Values estimated by a neural network for possibly hypothetical materials

Calculations on Y2Pd4SnGe3 (P-4m2, tetragonal) with ML-DFT-r2SCAN yield an interband ε2 (0.5 eV) of 56. With ML-DFT-r2SCAN, we obtain for TbGe3Rh3 (P21/c, monoclinic) an interband ε2 (0.5 eV) of 46.